Estimated by a model fitted to DFT

formula	method	remark	result
LaMg$_3$(111)/TaC(100)	ML-r²SCAN+rVV10	-	ideal work of separation (W$_{sep}$) 2 J m⁻²
SrSn(010)/ZrTe$_2$(0001)	ML-r²SCAN+rVV10	-	ideal work of separation (W$_{sep}$) 0.91 J m⁻²
I-42d AgGaS2(110) on I-42d CdSiAs2(110)	ML-r²SCAN+rVV10	-	ideal work of separation (W$_{sep}$) 0.82 J m⁻²
PbClF(001)/K$_2$Te(111)	ML-r²SCAN+rVV10	-	ideal work of separation (W$_{sep}$) 0.19 J m⁻²
Pm-3m TmIn3(110) on P-31m BaSb2O6(10-11)	ML-r²SCAN+rVV10	this method failed a lab check: work of separation	ideal work of separation (W$_{sep}$) 2.16 J m⁻²
CuSe$_2$(001)/AuZn(111)	ML-r²SCAN+rVV10	-	ideal work of separation (W$_{sep}$) 1.51 J m⁻²
Fm-3m Pd(100) on I-42d CuInSe2(103)	ML-r²SCAN+rVV10	this method failed a lab check: work of separation	ideal work of separation (W$_{sep}$) 2.4 J m⁻²
CoGa$_3$(111)/FeNi(101)	ML-r²SCAN+rVV10	-	ideal work of separation (W$_{sep}$) 3.08 J m⁻²
K(110)/BaSO$_4$(100) (baryte type)	ML-r²SCAN+rVV10	this method failed a lab check: a work of adhesion's change between two substrates	separation work 0.79 J m⁻²
cubic La(100)/WB$_2$(0001)	ML-r²SCAN+rVV10	-	ideal work of separation (W$_{sep}$) 3.65 J m⁻²
NdGa$_2$(0001)/Co$_2$Si(100)	ML-r²SCAN+rVV10	-	ideal work of separation (W$_{sep}$) 4.01 J m⁻²
Co$_2$MnSi(211)/FeNi(001)	ML-r²SCAN+rVV10	-	ideal work of separation (W$_{sep}$) 4.37 J m⁻²
Au(001)/SrF$_2$(110) (fluorite type)	ML-r²SCAN+rVV10	this method failed a lab check: a work of adhesion's change between two substrates	separation work 0.52 J m⁻²
CaH$_2$(011)/ZnAs(010)	ML-r²SCAN+rVV10	-	ideal work of separation (W$_{sep}$) 1.32 J m⁻²
Pnma PtGe(101) on I4/mmm Sr4As2O(101)	ML-r²SCAN+rVV10	this method failed a lab check: work of separation	ideal work of separation (W$_{sep}$) 1.49 J m⁻²
hexagonal Co(10-10)/Ag$_3$Sn(100)	ML-r²SCAN+rVV10	-	ideal work of separation (W$_{sep}$) 2.67 J m⁻²
Rh(001)/Mo$_2$C(111) (ζ-Fe2N type)	ML-r²SCAN+rVV10	this method has passed no lab check, and failed one on pairs that react	separation work 4.53 J m⁻²
Ni$_3$S$_2$(10-11)/YSe(100)	ML-r²SCAN+rVV10	-	ideal work of separation (W$_{sep}$) 1.81 J m⁻²
Zr$_3$Te(100)/cubic CsPbBr$_3$(100)	ML-r²SCAN+rVV10	this method failed a lab check: work of separation	ideal work of separation (W$_{sep}$) 1.53 J m⁻²
Mo$_3$Te$_4$(01-12)/tetragonal BaTiO$_3$(110)	ML-r²SCAN+rVV10	this method failed a lab check: work of separation	ideal work of separation (W$_{sep}$) 0.53 J m⁻²
Cmcm YSi(010) on Fm-3m CaF2(110)	ML-r²SCAN+rVV10	this method failed a lab check: work of separation	ideal work of separation (W$_{sep}$) 1.1 J m⁻²
YbIn(111)/cubic ZrO$_2$(111)	ML-r²SCAN+rVV10	this method failed a lab check: work of separation	ideal work of separation (W$_{sep}$) 1.11 J m⁻²
P63mc AlN(10-10) on P63/mmc BaAgSb(10-12)	ML-r²SCAN+rVV10	-	ideal work of separation (W$_{sep}$) 1.3 J m⁻²
Nb$_6$C$_5$(11-1)/LiPb(10-11)	ML-r²SCAN+rVV10	-	ideal work of separation (W$_{sep}$) 2.16 J m⁻²